| formula | symmetry | case | theory | remark | result |
|---|---|---|---|---|---|
| NiSi₂(110)/1L-TiS₃ contact | - | - | ML-r2SCAN+rVV10 with HSE06 band edges | this method failed a lab check | Schottky barrier Φ_n 0.23 eV |
| KLi₆BiO₆ | R3̄m | - | ML-r2SCAN, without spin-orbit coupling, over all directions | - | CBM effective mass 0.56 m_0 |
| amorphous In₀.₄₁Si₀.₃₂Zn₀.₂₇O₁.₅₂₅ | - | - | ML-r2SCAN+rVV10 | a learned potential made the glass | formation energy relative to the pure elements -2.17 eV atom⁻¹ |
| crystalline CdBe/a-HfO₂ | - | - | ML-DFT (r2SCAN) | a learned potential made the glass | work of adhesion W_ad for rigid separation 2.14 J m-2 |
| BiNb₃O₉ | P2₁/m | Mg incorporated on the O sublattice | ML-hybrid DFT (HSE06) | further charges may be stable | ε(-1/0) − E_v 3.17 eV |
| MnRh₃ | I4/mmm | - | ML-r2SCAN, quasi-harmonic to first order | - | r²SCAN orientation-averaged coefficient of linear thermal expansion at 300 K 10.1 ppm/°C |
| GaAs0.9375P0.0625/GaAs on In0.125Ga0.875As(001) | - | - | ML-HSE06+SOC | this method failed a lab check | conduction band lineup (GaAs measured from GaAs₀.₉₃₇₅P₀.₀₆₂₅) -0.03 eV |
| ZrNi₂Ga on ZnS(110) | - | - | ML-DFT (r2SCAN) | - | interfacial energy 0.03 J m-2 |
| glaserite-type K₃YbV₂O₈(101̄1) surface | - | - | ML-DFT (r2SCAN) | - | valence band maximum below the vacuum level 5.04 eV |
| Rh₂CuSn | Cmcm | - | ML-DFT (r2SCAN) | - | shear modulus 66 GPa |
| Sr₄Sm₄Ga₃AlO₁₆ | C2 | - | ML-PBE0 | - | clamped-ion dielectric permittivity ε(∞) 3.74 |
| Re₂P on 3C-SiC(110) | - | - | ML-r2SCAN with HSE06 band edges | this method failed a lab check | Schottky barrier Φ_n 0.52 eV |
| ZrRu(100) [Pm3̄m]/InSe(0001) [P6₃/mmc] interface | - | - | ML-r2SCAN+rVV10 with HSE06 band edges | this method failed a lab check | Schottky barrier Φ_n 0.65 eV |
| La2Ni3 on Si(110), with segregated Pt | - | - | ML-DFT (r2SCAN) | - | interfacial energy -1.51 J m-2 |
| Sn(100)/GeO₂(101) (rutile type) interface | - | - | ML-r2SCAN+rVV10 with HSE06 band edges | - | Schottky barrier Φ_n 0.61 eV |
| Mg₃Mn₄In(116) surface | I4/mmm | - | ML-DFT (r2SCAN) | - | work function Φ 3.86 eV |
| MgAl₂O₄(100) [Fd3̄m]/CdZnTe₂(112) [P4̄m2] [zincblende (110)] interface | - | - | ML-r2SCAN+rVV10 | this method failed a lab check | ideal work of separation 0.97 J m-2 |
| V₆GeP(201) surface | Pm3̄ | - | ML-DFT (PBEsol) | - | work function Φ 4.31 eV |
| amorphous Si53Ta31Y16 oxide | - | - | an ML model of a learned potential | - | density 4.30 g/cm^3 |
| RbLaZnTe₃ | P2₁ | - | ML-DFT (r2SCAN) | - | hole effective mass 0.80 m_0 |
| CsYMgS₃(041) surface | Cmcm | - | ML-DFT (r2SCAN) | - | valence band maximum below the vacuum level 4.91 eV |
| Ir₅CuAl₆ | Cmmm | - | ML-DFT (r2SCAN) | - | bulk modulus B_0 231 GPa |
| Cs₉Nb₂Pd₄Br₁₅ | P6̄2m | - | ML-r2SCAN+rVV10 | - | estimated E_gap 0.73 eV |
| Ni₃Si/a-ZrO₂ | - | - | ML-DFT (r2SCAN) | a learned potential made the glass; this method failed a lab check | effective work function (EWF) 4.27 eV |
| Li₃PO₄(100) [Pnma]/Sb₂Te₂Se(0001) [R3̄m] interface | - | - | ML-r2SCAN+rVV10 | this method failed a lab check | ideal work of separation 0.27 J m-2 |
| Si covered by a-Zr₀.₇Y₀.₃Te₁.₈₅ | - | - | ML-r2SCAN with hybrid band edges | a learned potential made the glass; this method failed a lab check | conduction-band offset ΔE_c (Zr₀.₇Y₀.₃Te₁.₈₅ relative to Si) 1.03 eV |
| KTaO₃/BiInO₃, pseudomorphic on BiLu₀.₇₅Sc₀.₂₅O₃(001) | - | - | an ML model of a dielectric-dependent hybrid+SOC | this method failed a lab check | conduction band lineup (BiInO₃ measured from KTaO₃) 0.45 eV |
| GaAs₁₋ₓSbₓ (x = 0.9375)/AlAs₁₋ₓSbₓ (x = 0.9375), pseudomorphic on In₀.₃₇₅Al₀.₆₂₅As(001) | - | - | ML-HSE06+SOC | this method failed a lab check | valence band lineup (GaAs₀.₀₆₂₅Sb₀.₉₃₇₅ measured from AlAs₀.₀₆₂₅Sb₀.₉₃₇₅) 0.47 eV |
| CaCd2V6O18 | R-3m | - | ML-r2SCAN+rVV10 | - | E_f -2.47 eV atom⁻¹ |
| Li₂ZnO₂(010) surface | Ibam | - | ML-DFT (r2SCAN) | - | specific surface energy 0.72 J m-2 |
| HgNTe | Pmma | - | ML-r2SCAN+rVV10 | - | estimated E_gap 0.15 eV |
| monolayer MoTe2 on TaC(100) | - | - | ML-r2SCAN+rVV10 with HSE06 band edges | this method failed a lab check | Schottky barrier Φ_n 0.27 eV |